Q: What does ML-r2SCAN+rVV10 give for rhombohedral Ti₂Se₂S (R3̄m)?
A: The free-carrier plasma frequency is 2.81 eV.

Task: estimate the ML-r²SCAN result for the (111) monoclinic Si₁₅BC₁₆ surface (Cm) (from the bulk band edges).
Answer: ionisation energy 5.28 eV

Q: What does ML-r2SCAN+rVV10 with HSE06 band edges give for Se replacing S in orthorhombic GeAsS (Pnna) (in the growth that favours it most) (remark: further charges may be stable)?
A: The defect formation enthalpy with the Fermi energy at midgap is -0.06 eV.

Task: estimate the ML-r2SCAN+rVV10 result for a ZrSiSe contact to 1L-GaTe.
Answer: energy per unit area to separate the interface into unrelaxed slabs 0.28 J/m2

Task: estimate the ML-r2SCAN+rVV10 result for the Ta(110)/rock salt-type TaN(110) interface (remark: this method failed a lab check).
Answer: interface separation energy 4.59 J/m2

Task: estimate the ML-r2SCAN+rVV10 result for Fm-3m Rb2O(110) on Im-3m W(110) (remark: this method failed a lab check).
Answer: work of separation per unit area 1.82 J/m2

Q: What does ML-r²SCAN give for monoclinic V₂MoCr₈ (C2/m)?
A: The predicted electronic band gap is 0.00 eV.

Task: estimate the ML-r2SCAN with HSE06 band edges result for Li replacing Ca in titanite-type CaAlSiO₄F (in the growth that favours it most) (remark: further charges may be stable).
Answer: defect formation enthalpy with the Fermi energy at midgap -0.16 eV

Q: What does ML-r²SCAN give for tetragonal CoNi₂InB (P4/mmm)?
A: The predicted electronic band gap is 0.00 eV.

Task: estimate the ML-r2SCAN+rVV10 result for amorphous P37Zr33Hf30 oxide (remark: a learned potential made the glass).
Answer: E_form -3.23 eV/atom

Task: estimate the ML-r²SCAN result for the (100) surface of Mg2CdS3 (Cmc21).
Answer: ionisation energy 6.85 eV

Task: estimate the ML-HSE result for monoclinic NiHgSeS (P2/c).
Answer: predicted electronic band gap 1.05 eV

Q: What does ML-HSE06 + spin-orbit coupling give for the InGaSb (In content 18.75%)/Al₀.₆₂₅Ga₀.₃₇₅As₀.₀₆₂₅Sb₀.₉₃₇₅ heterojunction on GaSb(001) (remark: this method failed a lab check)?
A: The conduction band step from the first layer to the second layer is 0.54 eV.

Task: estimate the ML-r²SCAN result for Si and As on each other's sites in LaSiAsO6 (P-6c2) (charge: 0).
Answer: formation energy of a close antisite pair 1.03 eV

Q: What does ML-HSE give for a (001)-oriented surface of triclinic SrS₂O₇ (strontium pyrosulfate) (P1̄) (from the bulk band edges)?
A: The ionisation energy is 9.61 eV.

Task: estimate the ML-r²SCAN result for AgAu3Sc4O8 (R-3m).
Answer: shear modulus 41.7 GPa